VF4Se [#14] / ML-r²SCAN+U and HSE06 / total IR intensity: 1973 km/mol